Surrogate-model predictions

Q: What does estimated HSE06 give for a defect pair of a Lu-on-In substitution and a C-on-In substitution in cubic indium(III) oxide?
A: The pairing energy (Fermi level at the conduction band minimum, positive if bound) is 0.36 eV.

Task: estimate the ML-estimated HSE06 result for Mg on Sn's site next to interstitial N in rutile SnO2 [P42/mnm] (remark: shallow levels aren't counted).
Answer: trap level E_t − E_v (+2/+1) 0.17 eV

Task: estimate the ML-predicted HSE06 result for Cu on Zr's site next to Ta on Hf's site in HfZrO4 [Pc] (an ordered alloy).
Answer: pairing energy ((Cu_Zr-Ta_Hf)[-3] from Cu_Zr[-3] + Ta_Hf[0], positive if bound) 0.3 eV

Task: estimate the surrogate HSE06 result for a defect pair of an Y vacancy and an I-on-O substitution in bixbyite yttria.
Answer: pairing energy ((I_O-V_Y)[-2] from I_O[+1] + V_Y[-3], positive if bound) 2.92 eV

Q: What does surrogate r²SCAN give for diffusion of Be-site Ba via Be vacancies in wurtzite beryllium oxide (doubly negative)?
A: The migration barrier is 2.67 eV.

Task: estimate the ML-predicted HSE06 result for a defect pair of Be at an interstitial site and a C-on-O substitution in ferroelectric orthorhombic hafnia (remark: shallow levels aren't counted).
Answer: trap level E_t − E_v (+2/0) 2.54 eV

Q: What does ML-predicted HSE06 give for a defect pair of F at an interstitial site and Pd at a substitutional site in diamond cubic silicon (remark: shallow levels aren't counted)?
A: The trap level E_t − E_v (+1/0) is 0.62 eV.

Task: estimate the estimated r²SCAN result for N migration by the interstitial mechanism in GeO2 [P42/mnm] (rutile, charge -3).
Answer: migration barrier 1.62 eV

Task: estimate the estimated HSE06 result for Zr on Zn's site next to interstitial Zn in wurtzite ZnO [P63mc].
Answer: pairing energy ((Zr_Zn-Znᵢ)[+2] from Zr_Zn[+2] + Znᵢ[+2] + 2 e⁻, positive if bound) -0.63 eV

Q: What does surrogate HSE06 give for a defect pair of a P-on-N substitution and a Mg-on-Al substitution in wurtzite aluminum nitride [P6₃mc]?
A: The pairing energy (neutral defects, positive if bound) is 1.12 eV.

Task: estimate the estimated HSE06 result for a defect pair of a Se-on-O substitution and a Mg-on-Si substitution in α-quartz silica [P3₂21] (remark: shallow levels aren't counted).
Answer: trap level E_t − E_v (+2/+1) 1.87 eV

Q: What does ML-HSE06 give for Mg on La's site next to interstitial O in hexagonal La2O3 [P-3m1]?
A: The pairing energy ((Mg_La-Oᵢ)[+1] from Mg_La[-1] + Oᵢ[+2], positive if bound) is 0.91 eV.